compound & method & remark & elastic modulus (E) [GPa] \\
\hline
melt-quenched amorphous Hf-W-O-N (cation ratio Hf:W = 87:13, N/(N+O) = 0.62) & ML-r²SCAN+rVV10 & a learned potential made the glass & 162 \\